A fitted model's guesses:

| compound | theory | Schottky barrier to the conduction band [eV] |
|---|---|---|
| Pt3Sn(111) on HfO2(−111) (baddeleyite structure) | ML-r2SCAN+rVV10 with HSE06 band edges | 2.5 |
| Ti-ended CaTiO3 (010) covered by Ru (0001) | ML-r2SCAN+rVV10 with HSE06 band edges | 0.6 |
| Sr2TiO4 (001) covered by Ni (001) | ML-r2SCAN+rVV10 with HSE06 band edges | 0.6 |
| Ta2O5 (110) covered by Co (0001) | ML-r2SCAN+rVV10 with HSE06 band edges | 1.8 |
| Al2SiO5 (001) covered by Pd (111) | ML-r2SCAN+rVV10 with HSE06 band edges | 4.2 |
| CuAu(101) on Sr-ended SrHfO3(101) (orthorhombic perovskite structure) | ML-r2SCAN+rVV10 with HSE06 band edges | 3.0 |
| Re(0001) on Cu2O(111) (cuprite structure) | ML-r2SCAN+rVV10 with HSE06 band edges | 1.0 |
| ZnAl2O4 (001) covered by Ru (0001) | ML-r2SCAN+rVV10 with HSE06 band edges | 2.7 |
| SnO (001) covered by Ir (111) | ML-r2SCAN+rVV10 with HSE06 band edges | -0.1 |
| Nb2O5 (111) covered by Ti (0001) | ML-r2SCAN+rVV10 with HSE06 band edges | 0.3 |
| Pt(111) on ZnO(10−10) (wurtzite structure) | ML-r2SCAN+rVV10 with HSE06 band edges | 0.7 |
| LiF (110) covered by TiAl (101) | ML-r2SCAN+rVV10 with HSE06 band edges | 4.9 |